Within ML-HSE06 + SOC, In0.9375Ga0.0625As0.3125P0.6875/Hg0.625Zn0.0625Cd0.3125Se on InP(001) (remark: this method failed a lab check) is found to have a hole barrier from In₀.₉₃₇₅Ga₀.₀₆₂₅As₀.₃₁₂₅P₀.₆₈₇₅ into Hg₀.₆₂₅Zn₀.₀₆₂₅Cd₀.₃₁₂₅Se of -0.05 eV. Within ML-r2SCAN+rVV10 with HSE06 band edges, Cu(001) on LaPO4(010) (monazite structure) is found to have an n-type barrier height of 3.40 eV. GaAlBeSeS₂ (P1̄) was studied in ML-GW (G0W0 from r2SCAN), where its estimated band gap equals 3.21 eV. Within ML-r2SCAN+U+rVV10, CaMgRb₂Cl₆ (Fm3̄m) is found to have a mh* of 2.21 m_0. Within ML-r2SCAN+rVV10, a-Si₀.₇₂Nb₀.₁₄B₀.₁₄O₂ (remark: a learned potential made the glass) is found to have a Young modulus of 54 GPa. BaGeSe₃ (P2₁/c) (at T = 300 K) was studied in ML-r2SCAN+rVV10, where its lattice thermal conductivity κ_pure of isotopically pure material equals 0.56 W m-1 K-1. Within ML-r2SCAN, TiGe2F9 (P-1) (at 300 K) is found to have a lattice thermal conductivity κ_pure of isotopically pure material of 1.14 W m-1 K-1. amorphous Nb44W40La9Si7 oxide was studied in ML-r2SCAN+rVV10 (remark: a learned potential made the glass), where its material density equals 4.66 g/cm^3. Within ML-r2SCAN+rVV10, Al₄CuPd₂ (R3̄m) is found to have a modulus of rigidity of 50 GPa. Within ML-r2SCAN, SnNiPoO (1 0 0) (P4/nmm) is found to have an E_vac − EF of 4.27 eV. the interface between Au₃Cu and β-Ga₂O₃(001) was studied in ML-r2SCAN, where its interface energy per unit area equals 1.61 J m-2. Within ML-r2SCAN+rVV10, the (1 0 0) facet of potassium calcium iodide (KCaI₃) (Cmcm) is found to have an E_vac − E_VBM of 6.44 eV. Within ML-r2SCAN, Ti₂PbBaO₆ (011̄4) (P3m1) is found to have a surface energy σ of 0.94 J m-2. Within ML-HSE06 + SOC, In0.1875Ga0.8125Sb/CdSe on GaSb(110) (remark: this method failed a lab check) is found to have an electron barrier from In₀.₁₈₇₅Ga₀.₈₁₂₅Sb into CdSe of -0.60 eV. Within ML-r2SCAN+rVV10, a-S₁₉Se₅₃Y₂₈ (remark: a learned potential made the glass) is found to have a material density of 4.82 g/cm^3. A S-on-Si antisite (S_Si) in Sb₂Si₃S₆ (P1̄) was studied in ML-HSE06 (remark: further charges may be stable), where its (1+/0) defect level above the top of the valence band equals 0.36 eV.